Learned estimates of DFT results

[ML-r2SCAN+U] Mg2TaSbO6 in P21/m: band-gap shift per unit pressure = -14 meV/GPa